These calculated values have been blurred a little, so none is exact

crystal  space group  system  method  remark  result
diamond (carbon)  -  native C interstitial adjacent to O on a lattice site  approximate HSE06  -  pair binding energy (E_F at midgap, energy released on pairing) 9.64 eV
rhombohedral perovskite lanthanum aluminate  -  O vacancy defect adjacent to an Al vacancy defect  approximate HSE06  the host may rearrange around v_Al–v_O(+3); the host may rearrange around v_Al(+1)  pair binding energy (Vac_{Al} (q = +1) + Vac_{O} (q = +2) -> (Vac_{Al}–Vac_{O}) (q = +3), energy released on pairing) 1.45 eV
ZnTe  F-43m  Co migration by the interstitial mechanism, zinc-blende, charge +1, unpaired electrons: 2  approximate HSE06  The search reached its limit of time before it had tried every likely hop, so a lower path is likelier than usual  migration barrier for 3D percolation 0.42 eV
wurtzite ZnO  P63mc  N on O's site next to interstitial H  approximate HSE06  -  pair binding energy (N_{O} (q = 0) + H_{i} (q = +1) -> (N_{O}–H_{i}) (q = +1), energy released on pairing) 0.76 eV
rutile germanium dioxide  -  Si incorporated on the Ge sublattice adjacent to N incorporated on the O sublattice  approximate HSE06  -  pair binding energy (neutral pair from neutral constituents, energy released on pairing) -0.32 eV
MgO  Fm-3m  Ga on Mg's site next to Sc on Mg's site  approximate HSE06  -  (2+/0) defect level above the top of the valence band 5.01 eV
monoclinic hafnium oxide (HfO2)  P21/c  interstitial La (La_{i}) diffusion, monoclinic, q=+3  approximate HSE06  In r2SCAN a form with the displaced host atom further from the guest, or the host further rearranged, lies up to 0.1 eV below the lowest compact form  migration energy along [1 1 0] 1.79 eV
hexagonal lanthanum oxide  -  Y incorporated on the La sublattice adjacent to F incorporated on the O sublattice  approximate HSE06  -  pair binding energy (F_{O} (q = -1) + Y_{La} (q = 0) -> (F_{O}–Y_{La}) (q = -1), energy released on pairing) 0.44 eV
cubic ordered Si0.5Ge0.5  F-43m  interstitial Br (Br_{i}) diffusion, ordered zinc-blende, q=+1  approximate HSE06  At the highest saddle the closed shell isn't the lowest electronic state  migration barrier for 3D percolation 2.12 eV
monoclinic ordered Hf0.5Zr0.5O2  Pc  Zr vacancy defect adjacent to Ta incorporated on the Hf sublattice, an ordered alloy  approximate HSE06  the host may rearrange around Ta_Hf–v_Zr(0); Ta_Hf–v_Zr can rearrange into a lower defect; v_Zr(0) can rearrange into a lower defect; the host may rearrange around v_Zr(0); v_Zr can rearrange into a lower defect  pair binding energy (neutral pair from neutral constituents, energy released on pairing) 3.77 eV
α-Al2O3  R-3c  C on Al's site next to Si on Al's site  approximate HSE06  C_Al–Si_Al(-4) can rearrange into a lower defect; C_Al–Si_Al(-4) has rearranged away from the named sites; the host may rearrange around C_Al–Si_Al(-4); C_Al–Si_Al(-4) may not be converged; the host may rearrange around C_Al(-3)  pair binding energy (C_{Al} (q = -3) + Si_{Al} (q = -1) -> (C_{Al}–Si_{Al}) (q = -4), energy released on pairing) 3.14 eV
cubic boron arsenide  -  H interstitial  approximate HSE06  -  (0/-) defect level above the top of the valence band 1.14 eV
aluminum nitride (AlN)  -  H interstitial adjacent to an Al vacancy defect  approximate HSE06  -  (0/-) defect level above the top of the valence band 1.67 eV
gallium antimonide (GaSb)  -  Te incorporated on the Sb sublattice adjacent to a Ga-on-Sb antisite  approximate HSE06  -  pair binding energy (E_F at midgap, energy released on pairing) 0.35 eV
zircon-type ZrSiO4  -  Al incorporated on the Si sublattice adjacent to Al incorporated on the Si sublattice  approximate HSE06  -  pair binding energy (Al_{Si} (q = -1) + Al_{Si} (q = -1) -> (Al_{Si}–Al_{Si}) (q = -2), energy released on pairing) -0.28 eV
HfSiO4  I41/amd  interstitial H  approximate HSE06  -  (+/-) defect level above the top of the valence band 4.96 eV
gallium nitride (GaN)  -  C incorporated on the N sublattice  approximate HSE06  -  (+/0) defect level above the top of the valence band -0.14 eV
tetragonal zirconia (ZrO2)  P42/nmc  Vac_{Zr}-mediated La_{Zr} diffusion, tetragonal, q=-5  approximate r²SCAN  r2SCAN's barrier changed by -3.96 eV from the smaller supercell to the larger, so it may not be converged in the cell's size; With this defect the whole of the smaller supercell can distort from the tetragonal structure, and fall in r2SCAN by 1.0 eV; The lowest form's or the saddle's largest moves, in the smaller cell and then in HSE06, add up to over 0.8 Å, so HSE06's value is less sure  migration barrier for 3D percolation 3.38 eV
β-gallium oxide  -  Fe incorporated on the Ga sublattice adjacent to Be incorporated on the Ga sublattice  approximate HSE06  -  pair binding energy (Be_{Ga} (q = 0) + Fe_{Ga} (q = 0) -> (Be_{Ga}–Fe_{Ga}) (q = 0), energy released on pairing) 0.36 eV
cassiterite (tin dioxide)  -  Sn vacancy defect adjacent to F incorporated on the O sublattice  approximate HSE06  the host may rearrange around F_O–v_Sn(0); F_O–v_Sn can rearrange into a lower defect  (0/2-) defect level above the top of the valence band 1.37 eV
gallium phosphide (GaP)  -  interstitial Ti (Ti_{i}) diffusion, q=+1, unpaired electrons: 3  approximate r²SCAN  -  migration barrier for 3D percolation 2.34 eV
silicon (Si)  -  Co interstitial adjacent to Al on a lattice site  approximate HSE06  -  pair binding energy (E_F at the CBM, energy released on pairing) 0.62 eV
4H-silicon carbide  P63mc  Ti incorporated on the Si sublattice adjacent to P incorporated on the Si sublattice  approximate HSE06  -  pair binding energy (P_{Si} (q = +1) + Ti_{Si} (q = 0) -> (P_{Si}–Ti_{Si}) (q = +1), energy released on pairing) 0.08 eV
tetragonal titanium dioxide (TiO2)  I41/amd  interstitial Zn (Zn_{i}) diffusion, anatase, q=+2  approximate HSE06  -  migration barrier for 3D percolation 0.19 eV
h-boron nitride  -  C incorporated on the N sublattice  approximate HSE06  -  (+/0) defect level below the bottom of the conduction band 5.4 eV
tetragonal tin monoxide  -  Sn vacancy defect adjacent to K incorporated on the Sn sublattice  approximate HSE06  -  pair binding energy (E_F at the CBM, energy released on pairing) -0.03 eV
indium phosphide (InP)  -  H interstitial adjacent to N incorporated on the P sublattice  approximate HSE06  -  (+/0) defect level above the top of the valence band 0.95 eV
tetragonal ordered In0.5Ga0.5As  P-4m2  interstitial Ag (Ag_{i}) diffusion, ordered zinc-blende, q=+1  approximate r²SCAN  -  migration barrier for 3D percolation 0.62 eV
beta-silicon nitride  P63/m  Ge incorporated on the Si sublattice adjacent to B incorporated on the Si sublattice  approximate HSE06  -  pair binding energy (B_{Si} (q = -1) + Ge_{Si} (q = 0) -> (B_{Si}–Ge_{Si}) (q = -1), energy released on pairing) -0.16 eV
diamond-cubic Ge  Fd-3m  Bi on Ge's site next to In on Ge's site  approximate HSE06  -  pair binding energy (neutral pair from neutral constituents, energy released on pairing) 1.53 eV